Output of a DFT surrogate for real and hypothetical materials (not calculations).

Sc5TaNb2 in Cm, monoclinic by ML-DFT (r2SCAN) -> width of the hyperbolic region 0.00 eV
La8Ge3Te4Se in R-3m, rhombohedral by ML-r²SCAN+rVV10 -> width of the hyperbolic region 0.00 eV